Within ML-DFT-r2SCAN, C2InMn4S (Pm, #6) is found to have a saturation magnetisation μ_0M_s of 0.002 T.